## In<sub>5</sub>As<sub>3</sub>S<sub>3</sub> [Pmm2]
ML-r2SCAN results
estimated gap slope with log volume: -1.49 eV

## AlCs<sub>6</sub>As<sub>3</sub> [P2<sub>1</sub>/m]
ML-r²SCAN+rVV10 results
estimated gap slope with log volume: -3.81 eV

## PtEr<sub>2</sub>BaO<sub>5</sub> [P-1]
ML-r2SCAN results
remark: 4f levels left out
estimated gap slope with log volume: -2.02 eV

## Al<sub>2</sub>TeSe<sub>2</sub> [Cc]
ML-r2SCAN results
estimated gap slope with log volume: -0.03 eV

## Na2GaF5 [Cmcm]
ML-r2SCAN results
estimated gap slope with log volume: -3.03 eV

## Bi<sub>3</sub>In<sub>7</sub>Mn<sub>3</sub>Sr<sub>3</sub>O<sub>24</sub> [Cmcm]
ML-r²SCAN+U results
estimated gap slope with log volume: -0.70 eV

## Sr<sub>3</sub>Ca<sub>2</sub>O<sub>8</sub> [C2/m]
ML-r²SCAN+U results
estimated gap slope with log volume: -1.20 eV

## Bi2GeO4(CN2) [P-1]
ML-r2SCAN results
estimated gap slope with log volume: 1.22 eV

## ZnCuF<sub>4</sub> [Cmc2<sub>1</sub>]
ML-r2SCAN results
estimated gap slope with log volume: 2.07 eV

## VSb<sub>2</sub>O<sub>6</sub> [P-31m]
ML-r²SCAN+U results
estimated gap slope with log volume: 1.74 eV

## AgCd2AlSe4 [I-42m]
ML-r²SCAN+rVV10 results
estimated gap slope with log volume: -2.86 eV

## Fe<sub>4</sub>BaGeO<sub>7</sub> [P2<sub>1</sub>]
ML-r²SCAN+U results
estimated gap slope with log volume: -1.40 eV

## SrRuF6 [C2]
ML-r2SCAN results
estimated gap slope with log volume: 0.11 eV

## CaMgBe4P4 [I-4m2]
ML-r2SCAN results
estimated gap slope with log volume: 2.03 eV

## TiY<sub>4</sub>Ge<sub>2</sub>O<sub>9</sub>F<sub>6</sub> [Cmcm]
ML-r2SCAN results
estimated gap slope with log volume: -2.04 eV

## BiSn<sub>3</sub>Cs<sub>4</sub> [Pa-3]
ML-r2SCAN results
estimated gap slope with log volume: -1.07 eV